* monoclinic GeAs2Se4 (Cm): ML-HSE06+D3 predicted band gap 0.69 eV
* tetragonal NbTlAg3O3F3 (I4mm): ML-DD-r2SCANH with spin-orbit coupling predicted band gap 2.88 eV
* monoclinic CuAsO4 (Cc): ML-HSE06 predicted band gap 2.20 eV
* monoclinic CoRh2O4 (cobalt rhodite) (P21/m): ML-HSE06 predicted band gap 2.47 eV
* orthorhombic Ni15Cd16BaS32 (F222): ML-HSEsol predicted band gap 1.82 eV
* tetragonal Ca5Sb3F (I4/mcm): ML-HSE06 predicted band gap 0.89 eV
* trigonal SbNb2Te6 (P-3m1): ML-HSE06 predicted band gap 0.00 eV
* trigonal Ag4Cu6Mg5Ge5Se20 (P-3m1): ML-HSE06 predicted band gap 0.85 eV
* rhombohedral CaInBiGeTe6 (R3): ML-HSE06 predicted band gap 1.07 eV
* monoclinic ordered Sn0.5Ge0.5S (C2/m): ML-HSE06 predicted band gap 0.71 eV
* monoclinic Al6MgSr7P2O22 (P2/c): ML-HSE06 predicted band gap 5.76 eV
* C6H20CuN4O6 (P-1): ML-HSE06 predicted band gap 4.08 eV
* orthorhombic TlSH (Cmcm): ML-GW (G₀W₀@HSE06) predicted band gap 2.04 eV
* orthorhombic Al2ZnP2Te (Pmn21): ML-HSE06 predicted band gap 2.00 eV
* monoclinic Rh5Tl3O12 (Pc): ML-HSE06 predicted band gap 0.90 eV
* tetragonal Sn2PtScSb (I4mm): ML-HSE06 predicted band gap 0.00 eV
* CdIn2Te3Se (P1): ML-HSE06 predicted band gap 1.57 eV
* monoclinic AuLiBr4 (P21/c): ML-DD-r2SCANH with spin-orbit coupling predicted band gap 2.50 eV
* monoclinic C8H10I2 (C2/c): ML-HSE06 predicted band gap 4.19 eV
* monoclinic NaBH4 (sodium tetrahydroborate) (C2/m): ML-HSE06 predicted band gap 7.39 eV
* monoclinic Pd2Sc6SeO14 (P21): ML-HSE06 predicted band gap 2.91 eV
* trigonal Ni6Tm2TeO15 (P-31m): ML-HSE06 (remark: 4f levels left out) predicted band gap 2.44 eV
* tetragonal MgLiAs (I-4m2): ML-HSE06 predicted band gap 2.04 eV
* monoclinic Sn2Cd2AsN3 (C2): ML-evGW0 predicted band gap 0.37 eV